Machine-learning estimates, not calculations

Q: What does ML-HSE06 give for the Na(i)-C(Y) complex in cubic yttrium(III) oxide (remark: shallow levels aren't counted)?
A: The (3+/2+) CTL below the CBM is 5.22 eV.

Q: What does ML-predicted HSE06 give for B on C's site next to interstitial N in 4H-SiC (P63mc) (remark: shallow levels aren't counted)?
A: The (3+/2+) CTL below the CBM is 2.98 eV.

Task: estimate the ML-HSE06 result for W on Hf's site next to Y on Hf's site in HfSiO4 (I41/amd) (remark: shallow levels aren't counted).
Answer: (4-/5-) CTL below the CBM 0.03 eV

Task: estimate the ML-predicted HSE06 result for the Sb(Si)-Mn(Si) complex in diamond cubic elemental silicon (Fd-3m) (remark: shallow levels aren't counted).
Answer: (2+/+) CTL below the CBM 1.06 eV

Q: What does ML-HSE06 give for the O(N)-Hf(B) complex in h-boron nitride (P63/mmc) (remark: shallow levels aren't counted)?
A: The (0/-) CTL below the CBM is 0.27 eV.

Q: What does ML-predicted HSE06 give for Si on F's site next to a vacancy of F in CaF2 (Fm-3m) (remark: shallow levels aren't counted)?
A: The (+/0) CTL below the CBM is 5 eV.

Q: What does ML-estimated HSE06 give for Ta on Hf's site next to W on Hf's site in HfO2 (Pca21) (remark: shallow levels aren't counted)?
A: The (2+/+) CTL below the CBM is 2.76 eV.

Q: What does ML-estimated HSE06 give for Ba on Ga's site next to Sn on Ga's site in InGaZnO4 (P2/m) (an ordered alloy) (remark: shallow levels aren't counted)?
A: The (2+/+) CTL below the CBM is 2.52 eV.

Q: What does ML-HSE06 give for the O(i)-Ga(i) complex in monoclinic gallia (remark: shallow levels aren't counted)?
A: The (3+/+) CTL below the CBM is 2.46 eV.

Task: estimate the estimated HSE06 result for the Na(Si)-F(O) complex in low quartz (silicon(IV) oxide) (remark: shallow levels aren't counted).
Answer: (-/2-) CTL below the CBM 4.17 eV